amorphous 51.3SrO-26.7SiO2-15TiO2-7Al2O3 (mol%) was studied in ML-r2SCAN meta-GGA (remark: a learned potential made the glass), where its estimated bandgap with tail states equals 3.73 eV. Within ML-r2SCAN+D3, a-Ga34S66 (remark: a learned potential made the glass) is found to have an estimated energy gap excluding band tails of 2.18 eV. a-As24Si6Se39Te31 was studied in ML-r2SCAN+D3 (remark: a learned potential made the glass), where its estimated energy gap excluding band tails equals 1.35 eV. Within ML-r2SCAN+D3, amorphous As32Sb4Se64 (remark: a learned potential made the glass) is found to have an estimated energy gap excluding band tails of 1.62 eV. a-Sb42Si21Se37 was studied in ML-r2SCAN+D3 (remark: a learned potential made the glass), where its estimated energy gap excluding band tails equals 1.28 eV. amorphous 80.2SiO2-19.8Y2O3 (mol%) was studied in ML-HSE06 hybrid DFT (remark: a learned potential made the glass), where its estimated bandgap with tail states equals 5.83 eV. a-Si0.65Zr0.35O1.085N0.61 was studied in ML-r2SCAN meta-GGA (remark: a learned potential made the glass), where its estimated bandgap with tail states equals 2.74 eV. a-Ge14As3S60Se23 was studied in ML-r2SCAN+D3 (remark: a learned potential made the glass), where its estimated energy gap excluding band tails equals 2.17 eV. amorphous As68Sr32 oxynitride with 9% N was studied in ML-HSE06 hybrid DFT (remark: a learned potential made the glass), where its estimated bandgap with tail states equals 4.02 eV. Within ML-r2SCAN+D3, a-Ge32As10Se58 (remark: a learned potential made the glass) is found to have an estimated energy gap excluding band tails of 1.59 eV. amorphous Ga25Si6S69 was studied in ML-r2SCAN+D3 (remark: a learned potential made the glass), where its estimated energy gap excluding band tails equals 2.11 eV. amorphous La49Al36Ta15 oxide was studied in ML-r2SCAN meta-GGA (remark: a learned potential made the glass), where its estimated bandgap with tail states equals 4.17 eV. a-Si6Sb18S76 was studied in ML-HSE06 hybrid DFT (remark: a learned potential made the glass), where its estimated energy gap excluding band tails equals 2.30 eV. a-As52Ga7Se19S22 was studied in ML-r2SCAN+D3 (remark: a learned potential made the glass), where its estimated energy gap excluding band tails equals 1.55 eV. Within ML-HSE06 hybrid DFT, amorphous Si58Y26Al16 oxynitride with 37% N (remark: a learned potential made the glass) is found to have an estimated bandgap with tail states of 4.46 eV. Within ML-HSE06 hybrid DFT, a-As52Sb8S40 (remark: a learned potential made the glass) is found to have an estimated energy gap excluding band tails of 2.10 eV. amorphous 75.8SiO2-13Y2O3-11.2Al2O3 (mol%) was studied in ML-HSE06 hybrid DFT (remark: a learned potential made the glass), where its estimated bandgap with tail states equals 5.83 eV. Within ML-r2SCAN+D3, amorphous As65S31Se4 (remark: a learned potential made the glass) is found to have an estimated energy gap excluding band tails of 1.62 eV. Within ML-r2SCAN meta-GGA, amorphous 88.9TeO2-11.1Al2O3 (mol%) (remark: a learned potential made the glass) is found to have an estimated bandgap with tail states of 2.43 eV. Within ML-r2SCAN+D3, amorphous S34Ge12Sb41Te13 (remark: a learned potential made the glass) is found to have an estimated energy gap excluding band tails of 1.23 eV. Within ML-HSE06 hybrid DFT, a-Si0.62Al0.38O1.272N0.359 (remark: a learned potential made the glass) is found to have an estimated bandgap with tail states of 4.76 eV. Within ML-r2SCAN meta-GGA, amorphous 56.2SrO-39.6TeO2-4.2Sc2O3 (mol%) (remark: a learned potential made the glass) is found to have an estimated bandgap with tail states of 2.99 eV. Within ML-HSE06 hybrid DFT, amorphous 90.7SiO2-7.7Y2O3-1.6Ta2O5 (mol%) (remark: a learned potential made the glass) is found to have an estimated bandgap with tail states of 5.87 eV. Within ML-HSE06 hybrid DFT, a-Si0.69Sr0.18Mg0.13O1.358N0.221 (remark: a learned potential made the glass) is found to have an estimated bandgap with tail states of 4.66 eV.